Estimated by a model fitted to DFT

Formula	Symmetry	Case	Theory	Migration barrier [eV]
tetragonal zirconia	P4$_{2}$/nmc, #137	Al interstitial migration, q = +1	ML-DFT (r2SCAN)	1.65
4H-silicon carbide	P6$_{3}$mc, #186	vacancy-assisted diffusion of substitutional Mo on Si sites, q = -2	ML-DFT (r2SCAN)	3.86